Machine-learning estimates, not calculations

We ran estimated hybrid DFT (HSE06) on Ru_i migration in corundum aluminium oxide (q = +4) and found that its migration barrier is 4.4 eV.
When N migration by the vacancy mechanism in SiC (P63mc) (4H, on C's site, paired with a vacancy of C, charge -2) is calculated with ML-predicted hybrid DFT (HSE06), the migration barrier is 3.79 eV.
We ran ML-predicted DFT (r2SCAN) on vacancy-assisted diffusion of substitutional lithium on boron sites in zinc-blende boron nitride (q = -5) and found that its migration barrier is 3.11 eV.
We ran estimated hybrid DFT (HSE06) on Cd migration by the vacancy mechanism in GaP (F-43m) (zinc-blende, on Ga's site, paired with a vacancy of Ga, charge -4) and found that its migration barrier is 2.14 eV.
When Pd migration by the interstitial mechanism in GaSb (F-43m) (zinc-blende, charge 0) is calculated with surrogate DFT (r2SCAN), the migration barrier is 0.33 eV.
We ran ML-predicted DFT (r2SCAN) on vacancy-assisted diffusion of substitutional molybdenum on cadmium sites in cadmium(II) telluride (q = -2) and found that its migration barrier is 1.41 eV.
We ran estimated DFT (r2SCAN) on vacancy-assisted diffusion of substitutional yttrium on zinc sites in zinc(II) oxide (q = -1) and found that its migration barrier is 1.25 eV.
We ran surrogate DFT (r2SCAN) on Co_i migration in magnesia (q = +2) and found that its migration barrier is 0.53 eV.